{"formula": "SnSiO", "sg": "#14", "case": "missing O atom", "xc": "ML-DD-RSH-CAM", "remark": "further charges may be stable", "transition level above valence band (0/-1) [eV]": 0.9}
{"formula": "RuMo2Se4", "sg": "#2", "case": "P-on-Se substitution", "xc": "ML-r2SCAN with HSE06 band edges", "remark": "further charges may be stable", "transition level above valence band (0/-1) [eV]": 0.2}
{"formula": "CuFeO3", "sg": "#148", "case": "N-on-O substitution", "xc": "ML-r2SCAN with HSE06 band edges", "remark": "further charges may be stable", "transition level above valence band (0/-1) [eV]": 1.2}
{"formula": "Al4C2SeS", "sg": "I-4", "case": "N on S's site", "xc": "ML-HSE", "remark": "further charges may be stable", "transition level above valence band (0/-1) [eV]": 0.3}
{"formula": "RuPSe", "sg": "#14", "case": "Cl-on-Se substitution", "xc": "ML-r2SCAN with HSE06 band edges", "remark": "further charges may be stable", "transition level above valence band (0/-1) [eV]": 0.6}
{"formula": "β-AlF3", "case": "H in an interstitial position", "xc": "ML-HSE", "remark": "further charges may be stable", "transition level above valence band (0/-1) [eV]": 7.6}
{"formula": "AgGaAl4S8", "sg": "#216", "case": "interstitial Al", "xc": "ML-HSE", "remark": "further charges may be stable", "transition level above valence band (0/-1) [eV]": 2.2}
{"formula": "MnSiP5", "sg": "#8", "case": "missing Si atom", "xc": "ML-HSE", "remark": "further charges may be stable", "transition level above valence band (0/-1) [eV]": 0.6}